Machine-learning estimates, not calculations

{"formula": "HfZrO4", "sg": "Pc", "case": "Mn on Zr's site next to W on Hf's site, an ordered alloy", "xc": "ML-estimated HSE06", "remark": "shallow levels aren't counted", "ε(-4/-5) above the valence band maximum [eV]": 5.35}
{"formula": "α-quartz SiO2", "case": "Br on O's site next to Te on O's site", "xc": "ML-HSE06", "remark": "shallow levels aren't counted", "position of the +2/+1 level above the VBM [eV]": 1.17}
{"formula": "monoclinic Ga2O3", "case": "Mo occupying one Ga site adjacent to one Fe atom in place of a host Ga atom", "xc": "ML-estimated HSE06", "remark": "shallow levels aren't counted", "E(+3/+2) − E_VBM [eV]": 1.24}
{"formula": "4H-SiC", "case": "first-neighbour pair formed by Cl at an interstitial site and substitutional Te on the Si site", "xc": "surrogate HSE06", "remark": "shallow levels aren't counted", "energy of the +3/+1 transition above the valence band top [eV]": 1.23}
{"formula": "bulk hexagonal BN", "case": "Cl_N-B_i pair", "xc": "surrogate HSE06", "remark": "shallow levels aren't counted", "+1/0 ionization level above the VBM [eV]": 3.68}
{"formula": "wurtzite GaN", "case": "Fe_i defect as a nearest neighbour of As at a site normally held by N", "xc": "ML-HSE06", "remark": "shallow levels aren't counted", "+2/+1 thermodynamic level (from VBM) [eV]": 1.12}
{"formula": "monoclinic HfO2", "case": "nearest-neighbour pair of one As atom in place of a host O atom and an empty O lattice site", "xc": "ML-estimated HSE06", "remark": "shallow levels aren't counted", "energy of the -2/-3 transition above the valence band top [eV]": 5.59}
{"formula": "rhombohedral LaAlO3", "case": "Fe on La's site next to a vacancy of Al", "xc": "ML-HSE06", "remark": "shallow levels aren't counted", "ε(-1/-2) above the valence band maximum [eV]": 1.2}
{"formula": "tetragonal SrTiO3", "case": "Ga_Ti-H_i pair", "xc": "ML-estimated HSE06", "remark": "shallow levels aren't counted", "transition level for +1/0 relative to the VBM [eV]": 0.37}
{"formula": "bixbyite In2O3", "case": "complex of a sulfur atom occupying an oxygen site and a tin atom occupying an indium site", "xc": "ML-predicted HSE06", "remark": "shallow levels aren't counted", "transition level above valence band (+5/+3) [eV]": 0.52}
{"formula": "2H-WSe2", "sg": "P63/mmc", "case": "F_Se substitutional defect next to Ti at a site normally held by W", "xc": "estimated HSE06", "remark": "shallow levels aren't counted", "ε(0/-1) − E_V [eV]": 0.26}
{"formula": "zinc-blende CdTe", "sg": "F-43m", "case": "substitutional Br on the Te site directly beside Ge at a site normally held by Cd", "xc": "ML-estimated HSE06", "remark": "shallow levels aren't counted", "ε(+3/+1) referenced to the valence band edge [eV]": 0.26}